A fitted model's guesses for real and hypothetical materials.

[ML-DFT-r2SCAN] CaMgNi2 (P63/mcm, hexagonal), (11-22) surface plane: specific surface energy = 1.03 J/m2
[ML-r2SCAN with HSE06 band edges] VCoSi contact on GaN(0001) (remark: this method failed a lab check): Φ_Bn = 0.58 eV
[ML-r2SCAN+U] Zn2FeTi2AsP6O24 (R3, rhombohedral): hole effective mass m_h* = 6.1 mₑ
[ML-DFT-r2SCAN] VMoAg (C2/m, monoclinic): Drude plasma energy ħΩ_p = 4.06 eV
[ML-r2SCAN+rVV10 with HSE06 band edges] cubic AlAs(111)A/trigonal BiPO4(10-10): hole barrier from AlAs into BiPO4 = 2.61 eV
[ML-DFT-r2SCAN] CaTmIn6 (P4/mmm, tetragonal), (212) surface plane: specific surface energy = 0.71 J/m2
[ML-DFT-r2SCAN] BaAs2PtO5 (P4/mbm, tetragonal), T = 300 K: κ_L (isotopically pure) = 2.54 W m-1 K-1
[ML-r2SCAN+rVV10] Mg(0001)/single-layer MoSSe (Se side down) junction: rigid work of separation = 0.49 J/m2
[ML-r2SCAN, quasi-harmonic to first order] SrRh2Ga2B (P4/mmm, tetragonal): α_V/3 at room temperature (r2SCAN) = 11.2 ppm/°C
[an ML model of the study of adsorption in HSE06 (starting from r2SCAN's structures)] Sr8Fe3N8 (C2/m, monoclinic), (010) surface plane: ΔE_O* (HSE06) = -1.13 eV
[ML-HSE06+SOC] ZnxMg1−xSe (x = 0.75)/Si1−xGex (x = 0.75) heterojunction on Si0.5Ge0.5(001) (remark: this method failed a lab check): electron barrier from Zn0.75Mg0.25Se into Si0.25Ge0.75 = -0.01 eV
[ML-r2SCAN+rVV10] NaAg2H3I3F3 (C2/m), (100) surface: specific surface energy = 0.20 J/m2
[ML-r2SCAN with hybrid band edges] a-Mg0.6Hf0.4O1.4/single-layer WSe2 interface (remark: a learned potential made the glass; this method failed a lab check): conduction band offset (Mg0.6Hf0.4O1.4 relative to WSe2) = 2.27 eV
[ML-r2SCAN+rVV10] VN(100)/single-layer SnS junction: rigid work of separation = 0.66 J/m2
[ML-DFT-r2SCAN] Ru in Al at 800 K: free energy of grain boundary segregation = -0.47 eV
[ML-DFT-r2SCAN] a-W53Ni40Si7 (remark: a learned potential made the glass): formation energy = 0.17 eV per atom
[ML-DFT-r2SCAN] Ba5Ag3Rh (P63/mmc, hexagonal): predicted band gap = 0.00 eV
[ML-DFT-HSE06] BiPAu2Se2 (P-3m1, trigonal): predicted band gap = 0.00 eV
[ML-r2SCAN+rVV10 with HSE06 band edges] tetragonal Ba4Sb2O(001)/BaAu2O2(001) (I41/amd): hole barrier from Ba4Sb2O into BaAu2O2 = 1.72 eV
[ML-DFT-r2SCAN] CTi4Si3 (Cmcm, orthorhombic), (201) surface plane: WF = 4.24 eV
[ML-DFT-r2SCAN] Y2Zn4TiO4S5 (P-4m2, tetragonal): predicted band gap = 2.03 eV
[ML-DFT-r2SCAN] ScRu2RhO (P4/mmm): Drude plasma energy ħΩ_p = 4.73 eV
[ML-r2SCAN+rVV10] Mg3Al2S6 (R3, rhombohedral): mean κ_lat at room temperature with no phonon–isotope scattering (r2SCAN phonon BTE) = 7.6 W m-1 K-1
[ML-DFT-r2SCAN] Ca3Zn4CrCu4Ni9 (P3m1, trigonal): formation energy = -0.13 eV per atom
[ML-DFT-r2SCAN] Ag2SeCl6 (R-3): hole effective mass m_h* = 4.1 mₑ
[an ML model of a dielectric-dependent hybrid+SOC] β-Al0.75In0.25GaO3/β-Al1.25In0.25Ga0.5O3 on β-In0.5Ga1.5O3(001) (remark: this method failed a lab check): electron barrier from β-Al0.75In0.25GaO3 into β-Al1.25In0.25Ga0.5O3 = 0.19 eV
[ML-r2SCAN with HSE06's shift] non-crystalline Sn24Ge45Se31 (remark: a learned potential made the glass; this method failed a lab check): predicted Tauc gap = 0.38 eV
[ML-DFT-r2SCAN] Co2MnSi (Cmcm, orthorhombic), (010) surface plane: WF = 4.53 eV
[ML-r2SCAN+D4] CdInPSe (Pmn21, orthorhombic): predicted band gap = 0.95 eV
[ML-DFT-r2SCAN] MgV8ZnC3N3 (P-3m1): Drude plasma energy ħΩ_p = 2.09 eV
[ML-DFT-HSE06] Pt3Sb6As (I-43d, cubic): predicted band gap = 0.00 eV
[ML-r2SCAN+rVV10] B5Se6 (C2/m, monoclinic), (110) surface plane: ionisation energy = 5.56 eV